an ML model of a learned potential predicts that amorphous Sb–Te–Se (27 at.% Sb, 59 at.% Te and 14 at.% Se) has a density (d) of 5.9 g/cm³.

ML-HSE gives Cd-site Pr in Cu2CdGeSeS3 (Cm, monoclinic) (remark: further charges may be stable; 4f levels left out) a transition level ε(+/0) measured from the VBM of 1.4 eV.

ML-r²SCAN+rVV10 gives a neutral vacancy on the Te sublattice in NaSr3GaAs2Te2 (P2_1/c, monoclinic) (Te-rich growth conditions) a formation energy E_f of 4.5 eV.

ML-r²SCAN+rVV10 predicts that the (010) surface of CuClF10 (P21/c) has a surface formation energy of 0.1 J/m².

ML-r²SCAN+rVV10 predicts that H31C25N8ClO7 (R3c, rhombohedral) has an average electron effective mass of 15 m_0.

ML-r²SCAN+rVV10 with HSE06 band edges gives ZnGeAs2(101) (I-42d) covered by Sc4C3(100) (I-43d) a valence band lineup (Sc4C3 measured from ZnGeAs2) of 0.5 eV.

ML-r²SCAN gives a (120)-oriented BaAl2Ge surface (Amm2, orthorhombic) a surface formation energy of 0.7 J/m².

ML-r²SCAN+rVV10 with HSE06 band edges predicts that the Cu(001)/rutile-structured SiO2(110) interface has a Schottky barrier Φn of 3.5 eV.

ML-r²SCAN+rVV10 gives LiHgI3 (Cmc2_1, orthorhombic) an average electron effective mass of 0.4 m_0.

ML-r²SCAN+rVV10 gives monolayer α-In2Se3 (tetrahedral In down) on PdBi2 an unrelaxed work of separation W_sep of 0.3 J/m².

ML-r²SCAN+rVV10 predicts that the (100) surface of Y4O5S (C2/m) has an ionization potential (IP) of 5.7 eV.

ML-r²SCAN predicts that the (100) surface of SnSc (Cmmm) has a work function Φ of 3.9 eV.

ML-HSE predicts that Gd2CF2 (P-3m1, trigonal) has an electronic contribution to the dielectric constant of 6.2.

ML-r²SCAN+rVV10 predicts that the Mg(0001)/rock salt-structured TaN(110) interface (remark: this method failed a lab check) has a W_sep of 2.6 J/m².

ML-r²SCAN+rVV10 with HSE06 band edges predicts that monolayer PtTe2 on Ti(10-11) (remark: this method failed a lab check) has a Schottky barrier Φn of 1.2 eV.

an ML model of a dielectric-dependent hybrid + spin-orbit coupling gives the interface of β-Al0.75In0.25GaO3 with β-Al0.5Ga1.5O3, coherently strained to (010)-oriented β-In0.25Ga1.75O3 (remark: this method failed a lab check) a conduction band lineup (β-Al0.5Ga1.5O3 measured from β-Al0.75In0.25GaO3) of -0.1 eV.

ML-r²SCAN gives GaBiO3 (C2/m, monoclinic) (300 K) a lattice thermal conductivity κl in the absence of isotopic disorder of 3 W/(m K).

ML-r²SCAN+rVV10 on a learned potential's paths predicts that Pb vacancy (V_Pb) diffusion in PbO (Pbcm, orthorhombic) (ion charge: 2, path: the easiest) has an activation energy for migration of 0.5 eV.

ML-r²SCAN gives crystalline Re3ScN4 on amorphous Al2O3 (remark: a learned potential made the glass) an unrelaxed work of separation of 1.6 J/m².

ML-r²SCAN gives SmMgAsO (P4/nmm, tetragonal) a G of 42 GPa.

ML-r²SCAN predicts that a Fe5Si3 contact on AlGaAs2(110) has an interface energy E_int of 2.0 J/m².

ML-r²SCAN gives a neutral vacancy on the O sublattice in Ba2Hf7O16 (R-3, rhombohedral) (O-rich growth conditions) a formation energy E_f of 6.4 eV.

ML-r²SCAN+rVV10 predicts that the Mo(111)/monolayer PdSe2 contact has an unrelaxed work of separation W_sep of 5.2 J/m².

ML-r²SCAN+rVV10 gives a NaHoS2(10-14) (R-3m)/W(100) (Im-3m) junction, coincidence cell 4 (remark: this method failed a lab check) a W_sep of 2.0 J/m².